# Machine-learning estimates for real and hypothetical materials (not calculations)

When Li$_{3}$CuO$_{3}$ in P4$_{2}$/mnm, no. 136 is calculated with ML-HSE06, the clamped-ion dielectric permittivity ε(∞) is 3.89.
We ran an ML model of a dielectric-dependent hybrid + spin-orbit coupling on Sr0.5Ca0.5HfO3/KNbO3 on PrScO3(001) (remark: this method failed a lab check) and found that its conduction band offset E$_{c}$(KNbO$_{3}$) − E$_{c}$(Sr$_{0.5}$Ca$_{0.5}$HfO$_{3}$) is -3.08 eV.